A fitted model's guesses (not calculations):

ML-r2SCAN+rVV10 gives a TiAl(101) coating on FeB-type TiSi(001) (remark: this method failed a lab check) a work of separation W$_{sep}$ of 3.11 J/m2. ML-r2SCAN+rVV10 gives an Os(0001) coating on rhombohedral trifluoride-type AlF$_3$(11$\bar{2}$0) (remark: this method failed a lab check) a work of separation W$_{sep}$ of 0.35 J/m2. ML-r2SCAN+rVV10 predicts that an In(101) coating on orthorhombic perovskite-type CaTiO$_3$(100) (remark: this method failed a lab check) has a work of separation W$_{sep}$ of 0.60 J/m2. ML-r2SCAN+rVV10 predicts that a Mg(0001) coating on B-terminated aluminium diboride-type ZrB$_2$(0001) (remark: this method failed a lab check) has a work of separation W$_{sep}$ of 3.85 J/m2. ML-r2SCAN+rVV10 gives a Ga(010) coating on orthorhombic perovskite-type LaScO$_3$(100) (remark: this method failed a lab check) a work of separation W$_{sep}$ of 1.14 J/m2. ML-r2SCAN+rVV10 gives an Ir(111) coating on Ti-terminated 211 MAX-type Ti$_2$AlN(0001) (remark: this method failed a lab check) a work of separation W$_{sep}$ of 6.58 J/m2. ML-r2SCAN+rVV10 predicts that a Rh(001) coating on Si-terminated W5Si3-type W$_5$Si$_3$(110) (remark: this method failed a lab check) has a work of separation W$_{sep}$ of 4.88 J/m2. ML-r2SCAN+rVV10 gives a Mo(110) coating on tugarinovite-type MoO$_2$(010) (remark: this method failed a lab check) a work of separation W$_{sep}$ of 3.24 J/m2. ML-r2SCAN+rVV10 gives Pt(001) on BeO(10−10) (wurtzite structure) (remark: this method failed a lab check) a work of separation W$_{sep}$ of 0.89 J/m2. ML-r2SCAN+rVV10 gives Bi(0001) on Li3PO4(010) (lithiophosphate structure) (remark: this method failed a lab check) a work of separation W$_{sep}$ of 0.24 J/m2. ML-r2SCAN+rVV10 predicts that a Ni(111) coating on Si-terminated caesium chloride-type RuSi(111) (remark: this method failed a lab check) has a work of separation W$_{sep}$ of 3.70 J/m2. ML-r2SCAN+rVV10 gives Be(0001) on NbN(001) (rock salt structure) (remark: this method failed a lab check) a work of separation W$_{sep}$ of 2.13 J/m2. ML-r2SCAN+rVV10 gives an Ir(111) coating on orthorhombic perovskite-type CaSnO$_3$(001) (remark: this method failed a lab check) a work of separation W$_{sep}$ of 1.88 J/m2. ML-r2SCAN+rVV10 gives a Be(0001) coating on andalusite-type Al$_2$SiO$_5$(101) (remark: this method failed a lab check) a work of separation W$_{sep}$ of 0.69 J/m2. ML-r2SCAN+rVV10 predicts that Cu(111) on Sn-ended CaSnO3(010) (orthorhombic perovskite structure) (remark: this method failed a lab check) has a work of separation W$_{sep}$ of 1.64 J/m2. ML-r2SCAN+rVV10 gives a Nb(110) coating on MnP-type NiSi(111) (remark: this method failed a lab check) a work of separation W$_{sep}$ of 4.23 J/m2. ML-r2SCAN+rVV10 gives an Au(001) coating on rock salt-type LiF(110) (remark: this method failed a lab check) a work of separation W$_{sep}$ of 0.51 J/m2. ML-r2SCAN+rVV10 predicts that a Cd(0001) coating on rock salt-type CaO(110) (remark: this method failed a lab check) has a work of separation W$_{sep}$ of 1.16 J/m2. ML-r2SCAN+rVV10 predicts that Ir(001) on V2O5(001) (shcherbinaite structure) (remark: this method failed a lab check) has a work of separation W$_{sep}$ of 1.03 J/m2. ML-r2SCAN+rVV10 predicts that a Cu(111) coating on scheelite-type HfGeO$_4$(112) (remark: this method failed a lab check) has a work of separation W$_{sep}$ of 1.57 J/m2. ML-r2SCAN+rVV10 gives a Sr(001) coating on MnP-type NiGe(210) (remark: this method failed a lab check) a work of separation W$_{sep}$ of 1.97 J/m2. ML-r2SCAN+rVV10 gives a Pd(001) coating on B-terminated aluminium diboride-type AlB$_2$(10$\bar{1}$4) (remark: this method failed a lab check) a work of separation W$_{sep}$ of 4.08 J/m2. ML-r2SCAN+rVV10 gives a Sn(100) coating on MoSi-terminated A15-type Mo$_3$Si(001) (remark: this method failed a lab check) a work of separation W$_{sep}$ of 2.41 J/m2. ML-r2SCAN+rVV10 gives a CuPd(110) coating on rhombohedral trifluoride-type AlF$_3$(11$\bar{2}$0) (remark: this method failed a lab check) a work of separation W$_{sep}$ of 0.31 J/m2. ML-r2SCAN+rVV10 predicts that a Li(110) coating on Mg-terminated aluminium diboride-type MgB$_2$(0001) (remark: this method failed a lab check) has a work of separation W$_{sep}$ of 1.48 J/m2. ML-r2SCAN+rVV10 gives a Sn(100) coating on rock salt-type NbN(001) (remark: this method failed a lab check) a work of separation W$_{sep}$ of 1.25 J/m2. ML-r2SCAN+rVV10 predicts that a Cr(110) coating on matlockite-type LaOCl(001) (remark: this method failed a lab check) has a work of separation W$_{sep}$ of 0.74 J/m2. ML-r2SCAN+rVV10 predicts that a CuAu(101) coating on V-terminated 211 MAX-type V$_2$AlC(0001) (remark: this method failed a lab check) has a work of separation W$_{sep}$ of 4.14 J/m2. ML-r2SCAN+rVV10 gives a Ga(010) coating on rock salt-type KCl(110) (remark: this method failed a lab check) a work of separation W$_{sep}$ of 0.31 J/m2. ML-r2SCAN+rVV10 gives a CuAu(101) coating on Ti-terminated 312 MAX-type Ti$_3$SiC$_2$(0001) (remark: this method failed a lab check) a work of separation W$_{sep}$ of 4.16 J/m2. ML-r2SCAN+rVV10 predicts that a Cr(110) coating on sinoite-type Si$_2$N$_2$O(010) (remark: this method failed a lab check) has a work of separation W$_{sep}$ of 2.92 J/m2. ML-r2SCAN+rVV10 predicts that NiAl(110) on Sc2Si2O7(110) (thortveitite structure) (remark: this method failed a lab check) has a work of separation W$_{sep}$ of 0.74 J/m2.